{"formula": "HfNi2Si2 on an InP(001) substrate", "xc": "ML-r2SCAN with HSE06 band edges", "remark": "this method failed a lab check", "electron barrier [eV]": 0.4}
{"formula": "W", "sg": "Im-3m", "case": "dilute Se solute", "xc": "ML-r²SCAN", "heat of solution from its element [eV]": 3.0}
{"formula": "As2 In4 Te3 Y9", "sg": "#60", "xc": "ML-r2SCAN+rVV10", "energy of formation [eV per atom]": -1.2}
{"formula": "amorphous Fe68P10Si16Ta6", "xc": "ML-r²SCAN", "remark": "a learned potential made the glass", "density [g/cm³]": 7.7}
{"formula": "Dy4Bi3Te", "sg": "I4/mmm", "xc": "ML-r2SCAN+rVV10", "shear modulus [GPa]": 40}
{"formula": "CrTeSe", "sg": "F-43m", "xc": "ML-HSE", "estimated band gap [eV]": 0.0}
{"formula": "Li(110) on WB(112) (α-MoB structure)", "xc": "ML-r2SCAN+rVV10", "remark": "this method failed a lab check", "work of separation [J/m²]": 2.4}
{"formula": "HgCd2Se2S", "sg": "Cmc21", "case": "Zn on S's site, in the growth that favours it most", "xc": "ML-r2SCAN+rVV10 with HSE06 band edges", "remark": "further charges may be stable", "formation energy with Fermi level in mid gap [eV]": 1.6}
{"formula": "Al1 Cd1 Cs1 Te3", "sg": "#20", "xc": "ML-HSE", "estimated band gap [eV]": 2.6}
{"formula": "AlAsSb (18.75% Sb)/Hg0.5625Zn0.4375S0.6875Se0.3125 heterojunction, pseudomorphic on In0.125Ga0.875As(001)", "xc": "ML-HSE06 + SOC", "remark": "this method failed a lab check", "hole barrier from the first layer into the second [eV]": 0.6}
{"formula": "InAlAs (62.5% In)/In0.125Ga0.875As0.5P0.5 heterojunction, pseudomorphic on InP(001)", "xc": "ML-HSE06 + SOC", "remark": "this method failed a lab check", "hole barrier from the first layer into the second [eV]": -0.2}
{"formula": "In0.5Al0.0625Ga0.4375As/InAlAs (25% In) heterojunction, pseudomorphic on GaAs(110)", "xc": "ML-HSE06 + SOC", "remark": "this method failed a lab check", "hole barrier from the first layer into the second [eV]": 0.5}
{"formula": "Fe5 Mn2 Si1", "sg": "#65", "xc": "ML-r²SCAN", "estimated band gap [eV]": 0.0}
{"formula": "As2 Cu5 Na1 S8 (10-2) surface", "sg": "#6", "xc": "ML-r²SCAN", "surface energy [J/m²]": 0.3}
{"formula": "Sb(0001) on a ZnO(10−10) (wurtzite structure) substrate", "xc": "ML-r2SCAN+rVV10", "remark": "this method failed a lab check", "work of separation [J/m²]": 0.6}
{"formula": "Ba1 Ge1 Mg1 S4 (10-1) surface", "sg": "#2", "xc": "ML-r²SCAN", "surface energy [J/m²]": 0.3}
{"formula": "cubic LaPt2(110)/trigonal InSiTe3(0001)", "xc": "ML-r2SCAN+rVV10 with HSE06 band edges", "remark": "this method failed a lab check", "electron barrier [eV]": 0.1}
{"formula": "amorphous Si0.8Nd0.2O1.38N0.35 on GaN", "xc": "ML-r2SCAN with hybrid band edges", "remark": "a learned potential made the glass; this method failed a lab check; 4f levels left out", "electron barrier [eV]": 3.0}
{"formula": "yttrium sesquitelluride (10-1) surface", "sg": "#15", "case": "from the bulk band edges", "xc": "ML-r²SCAN", "ionization potential [eV]": 5.1}
{"formula": "F1 Mn2 O7 Rb1 V2", "sg": "#28", "case": "calculated at 300 K", "xc": "ML-r2SCAN+U", "isotopically pure lattice thermal conductivity [W/(m K)]": 1.1}
{"formula": "bilayer CoCl3", "xc": "ML-r2SCAN+rVV10", "remark": "this method failed a lab check", "work of separation [J/m²]": 0.21}
{"formula": "Ba1 Ga3 La1 O7", "sg": "#35", "xc": "ML-r²SCAN", "mean electron mass [electron masses]": 0.4}
{"formula": "Pt1 Rh1 Zr6", "sg": "#139", "xc": "ML-r²SCAN", "shear modulus [GPa]": 50}
{"formula": "La4P3", "sg": "R-3m", "case": "(10-11) surface", "xc": "ML-r2SCAN+rVV10", "surface energy [J/m²]": 1.0}
{"formula": "La1 Mn3 Pd4", "sg": "#229", "xc": "ML-r²SCAN", "shear modulus [GPa]": 36}
{"formula": "La0.5Y0.5ScO3/K0.5Na0.5Ta0.5Nb0.5O3 heterojunction, pseudomorphic on PbHf0.5Ti0.5O3(001)", "xc": "an ML model of a dielectric-dependent hybrid + SOC", "remark": "this method failed a lab check", "hole barrier from the first layer into the second [eV]": -0.1}
{"formula": "Ga12SbAs2P9", "sg": "Cm", "xc": "ML-r2SCAN+rVV10", "shear modulus [GPa]": 54}
{"formula": "Be1 Ga1 Sb1 Se1", "sg": "#25", "xc": "ML-HSE", "estimated band gap [eV]": 0.8}
{"formula": "amorphous Mo38P3Sc59", "xc": "ML-r²SCAN", "remark": "a learned potential made the glass", "density [g/cm³]": 5.1}
{"formula": "In0.3125Al0.6875As0.375Sb0.625/Al0.9375Ga0.0625P on InP(001)", "xc": "ML-HSE06 + SOC", "remark": "this method failed a lab check", "electron barrier from the first layer into the second [eV]": -0.7}
{"formula": "amorphous ZrO2/crystalline Mo3YC4 interface", "xc": "ML-r²SCAN", "remark": "a learned potential made the glass", "unrelaxed work of separation [J/m²]": 2.8}
{"formula": "amorphous Ti0.41La0.32Nb0.27O1.975", "xc": "ML-r2SCAN+rVV10", "remark": "a learned potential made the glass", "density [g/cm³]": 5.0}